# Surrogate-model predictions for materials that may not exist

ML-r²SCAN+rVV10 with HSE06 band edges run on P-3m1 TiTe2(0001) on R-3c AlF3(01-12) (remark: this method failed a lab check) finished: n-type Schottky barrier = 2.15 eV
ML-r²SCAN+rVV10 with HSE06 band edges run on cubic BAs (111)A contacted by cubic Ti3AlC (100), lattice match 3 (remark: this method failed a lab check) finished: n-type Schottky barrier = 0.99 eV
ML-r²SCAN+rVV10 with HSE06 band edges run on cubic InP (110) contacted by cubic Ir (100) (remark: this method failed a lab check) finished: n-type Schottky barrier = 0.23 eV
ML-r²SCAN+rVV10 with HSE06 band edges run on tetragonal Cu2HgGeS4 (110) contacted by cubic NdSe (100) (remark: this method failed a lab check; 4f levels left out) finished: n-type Schottky barrier = 0.31 eV
ML-r²SCAN+rVV10 with HSE06 band edges run on Fm-3m NbC(100) on P-4m2 AlInAs2(112) [zincblende (110)] (remark: this method failed a lab check) finished: n-type Schottky barrier = 0.74 eV
ML-r²SCAN+rVV10 with HSE06 band edges run on orthorhombic KO (010) contacted by cubic ThGe (100) (remark: this method failed a lab check) finished: n-type Schottky barrier = 1.62 eV
ML-r²SCAN+rVV10 with HSE06 band edges run on Fm-3m Ir(100) on Fd-3m ZnAl2O4(110) (remark: this method failed a lab check) finished: n-type Schottky barrier = 2.83 eV
ML-r²SCAN+rVV10 with HSE06 band edges run on orthorhombic NaMgF3 (010) contacted by tetragonal MnPt (110) (remark: this method failed a lab check) finished: n-type Schottky barrier = 3.33 eV